A fitted model's guesses for possibly hypothetical materials (not calculations):

amorphous SiO$_{2}$–Al$_{2}$O$_{3}$–TiO$_{2}$ (63.3 mol% SiO$_{2}$, 26.6 mol% Al$_{2}$O$_{3}$, 10.1 mol% TiO$_{2}$)
functional: an ML model of a learned potential
mass density ρ$_{m}$: 2.47 g cm⁻³

amorphous Ge$_{19}$Te$_{10}$S$_{71}$ (at.%)
functional: an ML model of a learned potential
mass density ρ$_{m}$: 2.71 g cm⁻³

amorphous Si93Ru7 oxynitride with 16% N
functional: an ML model of a learned potential
mass density ρ$_{m}$: 2.52 g cm⁻³

amorphous Ta$_{2}$O$_{5}$–Al$_{2}$O$_{3}$–La$_{2}$O$_{3}$ (58 mol% Ta$_{2}$O$_{5}$, 32 mol% Al$_{2}$O$_{3}$, 10 mol% La$_{2}$O$_{3}$)
functional: an ML model of a learned potential
mass density ρ$_{m}$: 6.07 g cm⁻³

amorphous Si$_{0.66}$Ta$_{0.3}$Y$_{0.04}$O$_{1.94}$N$_{0.12}$
functional: an ML model of a learned potential
mass density ρ$_{m}$: 3.85 g cm⁻³

amorphous Ge$_{14}$Se$_{86}$ (at.%)
functional: an ML model of a learned potential
mass density ρ$_{m}$: 4.00 g cm⁻³

amorphous Mg48Si36Sr16 oxynitride with 37% N
functional: an ML model of a learned potential
mass density ρ$_{m}$: 3.21 g cm⁻³

amorphous In$_{2}$O$_{3}$–MgO–La$_{2}$O$_{3}$–TiO$_{2}$ (39.1 mol% In$_{2}$O$_{3}$, 46.4 mol% MgO, 5.8 mol% La$_{2}$O$_{3}$, 8.7 mol% TiO$_{2}$)
functional: an ML model of a learned potential
mass density ρ$_{m}$: 4.63 g cm⁻³